Machine-learning estimates, not calculations

{"compound": "tetragonal Sr3Ti2O7(001) with a PuBr3-type dysprosium chloride (001) overlayer", "method": "ML-r²SCAN+rVV10", "work of separation [J/m²]": 0.36}
{"compound": "Pm-3m MgPd(110) on Fm-3m KBr(110)", "method": "ML-r²SCAN+rVV10", "remark": "this method failed a lab check: work of separation", "work of separation [J/m²]": 0.45}
{"compound": "P4/mmm FeNi(100) on Fm-3m CoSi2(110)", "method": "ML-r²SCAN+rVV10", "work of separation [J/m²]": 3.77}
{"compound": "orthorhombic AuSn4(110) with a 1T-PdTe2(0001) overlayer", "method": "ML-r²SCAN+rVV10", "work of separation [J/m²]": 0.63}
{"compound": "tetragonal iron platinum (100) with a hcp erbium(0001) overlayer", "method": "ML-r²SCAN+rVV10", "work of separation [J/m²]": 4.34}
{"compound": "hexagonal Pt2B(10-10) with an orthorhombic platinum digermanide (110) overlayer", "method": "ML-r²SCAN+rVV10", "work of separation [J/m²]": 2.22}
{"compound": "γ′-Cu3Al(021) with a hexagonal niobium diboride (0001) overlayer", "method": "ML-r²SCAN+rVV10", "work of separation [J/m²]": 4.03}
{"compound": "cubic potassium bromide (110) with a hexagonal aluminum diboride (10-11) overlayer", "method": "ML-r²SCAN+rVV10", "remark": "this method failed a lab check: work of separation", "work of separation [J/m²]": 0.31}
{"compound": "Fm-3m Cu(111) on C2/c ZrMo2O8(20-1)", "method": "ML-r²SCAN+rVV10", "remark": "this method failed a lab check: work of separation", "work of separation [J/m²]": 1}
{"compound": "orthorhombic magnesium silicon nitride (010) with an orthorhombic diniobium carbide (100) overlayer", "method": "ML-r²SCAN+rVV10", "remark": "this method failed a lab check: work of separation", "work of separation [J/m²]": 2.41}
{"compound": "hexagonal tungsten carbide (10-10) with a C15 NdMg2(100) overlayer", "method": "ML-r²SCAN+rVV10", "work of separation [J/m²]": 3.32}
{"compound": "cubic cobalt disilicide (110) with a bcc sodium(110) overlayer", "method": "ML-r²SCAN+rVV10", "work of separation [J/m²]": 1.58}
{"compound": "tetragonal Ba2Nb5O9(001) with a tetragonal yttrium disilicide (001) overlayer", "method": "ML-r²SCAN+rVV10", "work of separation [J/m²]": 1.25}
{"compound": "cubic scandium fluoride (110) with an orthorhombic BaB2Se6(001) overlayer", "method": "ML-r²SCAN+rVV10", "work of separation [J/m²]": 0.5}
{"compound": "cubic MgAg(110) with an orthorhombic zirconium digermanide (001) overlayer", "method": "ML-r²SCAN+rVV10", "work of separation [J/m²]": 1.74}
{"compound": "rhombohedral sodium bifluoride (01-12) with a cubic SrTl(110) overlayer", "method": "ML-r²SCAN+rVV10", "remark": "this method failed a lab check: work of separation", "work of separation [J/m²]": 0.53}
{"compound": "cubic zinc selenide (110) with a tetragonal tantalum dioxide (101) overlayer", "method": "ML-r²SCAN+rVV10", "remark": "this method failed a lab check: work of separation", "work of separation [J/m²]": 0.69}
{"compound": "CuAu(101) on top of molybdenum diboride (10−14) (rhombohedral molybdenum diboride structure)", "method": "ML-r²SCAN+rVV10", "remark": "this method has passed no lab check, and failed one on pairs that react", "work of separation [J/m²]": 2.78}
{"compound": "rhombohedral gallium oxide (10-11) with a zircon-type yttrium orthovanadate (110) overlayer", "method": "ML-r²SCAN+rVV10", "work of separation [J/m²]": 1.17}
{"compound": "hexagonal nickel antimonide (10-10) with a tetragonal Ti4O5(101) overlayer", "method": "ML-r²SCAN+rVV10", "work of separation [J/m²]": 2.43}
{"compound": "delafossite cuprous chromite (1-102) with a β-Mo2N(001) overlayer", "method": "ML-r²SCAN+rVV10", "remark": "this method failed a lab check: work of separation", "work of separation [J/m²]": 2.43}
{"compound": "Pnma LaGaO3(100) on Pm-3m CsPbCl3(110)", "method": "ML-r²SCAN+rVV10", "work of separation [J/m²]": 0.91}
{"compound": "Fd-3m LaMg2(110) on Pnnm FeSe2(101)", "method": "ML-r²SCAN+rVV10", "remark": "this method failed a lab check: work of separation", "work of separation [J/m²]": 2.13}
{"compound": "Fm-3m CsF(110) on Pbcn MgTe2O5(110)", "method": "ML-r²SCAN+rVV10", "work of separation [J/m²]": 0.72}
{"compound": "lithium(110) on top of tungsten dioxide (111) (tugarinovite structure)", "method": "ML-r²SCAN+rVV10", "remark": "this method has passed no lab check, and failed one on pairs that react", "work of separation [J/m²]": 1.9}
{"compound": "Pm-3m Sr3SnO(100) on C2/m TaSb2(20-1)", "method": "ML-r²SCAN+rVV10", "work of separation [J/m²]": 1.62}
{"compound": "I41/amd MoB(001) on P4/mbm YB4(001)", "method": "ML-r²SCAN+rVV10", "work of separation [J/m²]": 3.16}
{"compound": "hexagonal titanium diboride (0001) with an α-Ga(001) overlayer", "method": "ML-r²SCAN+rVV10", "work of separation [J/m²]": 3.94}
{"compound": "tetragonal barium titanate (100) with a skutterudite iridium triarsenide (100) overlayer", "method": "ML-r²SCAN+rVV10", "work of separation [J/m²]": 0.57}
{"compound": "P63mc AlN(10-10) on Pca21 HfO2(110)", "method": "ML-r²SCAN+rVV10", "work of separation [J/m²]": 2.92}
{"compound": "C15 YRh2(111) with a cubic Sc3InN(100) overlayer", "method": "ML-r²SCAN+rVV10", "work of separation [J/m²]": 3.03}
{"compound": "R-3m Sb2Te2Se(0001) on P-3m1 CaO2H2(0001)", "method": "ML-r²SCAN+rVV10", "work of separation [J/m²]": 0.22}